Neural-network predictions for materials that may not exist (not simulated directly):

- omega-hafnium metal, Sn in dilute solid solution: ML-DFT-r2SCAN solution enthalpy referenced to the pure solute element -0.74 eV